Estimated by a model fitted to DFT

[ML-predicted DFT-HSE06] β-gallia [C2/m, monoclinic], defect pair of Si substituting for O and W substituting for Ga (remark: shallow levels aren't counted): transition level ε(1+/0) measured from the VBM = 3.08 eV
[surrogate DFT-HSE06] wurtzite beryllia [P63mc, hexagonal], Ti_i migration, charge state 0: migration barrier = 1.21 eV
[surrogate DFT-HSE06] GaN (gallium(III) nitride), Mo_i migration, charge state +1: migration barrier = 1.91 eV
[ML-predicted DFT-HSE06] C [Fd-3m], Al on C's site next to interstitial Fe: E_b (neutral pair from neutral constituents, isolated defects minus complex) = 4.58 eV
[ML-estimated DFT-HSE06] InP (indium(III) phosphide), defect pair of a missing In atom and interstitial F: E_b ((v_In-F_i)^• formed from v_In^× + F_i^•, isolated defects minus complex) = 1.45 eV
[ML-DFT-HSE06] cubic Y2O3 [Ia-3], C on Y's site next to interstitial Ni: E_b ((C_Y-Ni_i)′′′′ formed from C_Y′′′′ + Ni_i^×, isolated defects minus complex) = 2.57 eV
[ML-DFT-HSE06] ZnO [P63mc], Ru migration by the interstitial mechanism, wurtzite, charge +1: migration barrier = 0.9 eV
[ML-DFT-r2SCAN] monoclinic zirconium oxide [P21/c, monoclinic], Al_i migration, charge state +3: migration barrier = 2.26 eV
[ML-DFT-HSE06] 2H-WS2 [P63/mmc], C on S's site next to Li on W's site (remark: shallow levels aren't counted): transition level ε(2-/3-) measured from the VBM = 1.31 eV
[surrogate DFT-HSE06] beta-trisilicon tetranitride [P63/m, hexagonal], defect pair of Al substituting for Si and interstitial Be: E_b ((Al_Si-Be_i)^• formed from Al_Si′ + Be_i^••, isolated defects minus complex) = 1.71 eV
[ML-predicted DFT-HSE06] GaP (gallium(III) phosphide), defect pair of B substituting for Ga and Zr substituting for Ga (remark: shallow levels aren't counted): acceptor ionization energy (0/1-) = 2.1 eV
[surrogate DFT-HSE06] HfSiO4 [I41/amd], Fe on Si's site next to N on O's site: E_b (Fermi level at the valence band maximum, isolated defects minus complex) = 0.12 eV